* Nb8Cu2SnTe5 (I4/mmm): ML-hybrid DFT (HSE06) predicted band gap 0.00 eV
* KPa₃O₂N₄(0001) surface (P3̄m1): ML-r2SCAN+rVV10 ionization potential (IP) 1.34 eV
* Y₄Zn₂Se (I4/mmm): ML-r2SCAN+rVV10 predicted band gap 0.00 eV
* ZnMnSiO₄ (Pnma): ML-r2SCAN+U and HSE06 ion-clamped dielectric constant 3.20